Surrogate-model predictions

[surrogate DFT-HSE06] monoclinic hafnium oxide (space group P2₁/c, #14), complex formed by a copper atom occupying a hafnium lattice site and a phosphorus atom occupying a hafnium lattice site: binding energy (positive means attraction) for (Cu_Hf-P_Hf) (q = -4) from Cu_Hf (q = -3) + P_Hf (q = -1) = 0.26 eV
[surrogate DFT-HSE06] 4H-silicon carbide, complex formed by a gallium atom occupying a silicon lattice site and a strontium atom occupying a silicon lattice site: binding energy (positive means attraction) for (Ga_Si-Sr_Si) (q = -3) from Ga_Si (q = -1) + Sr_Si (q = -2) = -0.89 eV
[ML-DFT-HSE06] alpha-alumina (space group R3̄c, #167), complex formed by a magnesium atom occupying an aluminum lattice site and a sodium atom occupying an aluminum lattice site: binding energy (positive means attraction) for EF = Ev + Eg/2 = -0.96 eV